Rough figures, taken from calculations and perturbed at random

4H-SiC (P63mc), complex of a Cl_C substitution and Ga substituting for Si
functional: approximate HSE06
binding energy (positive if they attract) (between neutral defects): 3.58 eV